Estimated by a model fitted to DFT

Crystal	Functional	Remark	Work of separation [J/m²]
P4/nmm ZrS(001) on R-3m Sb2Te3(0001)	ML-predicted r2SCAN+rVV10	this method failed a lab check: work of separation	0.53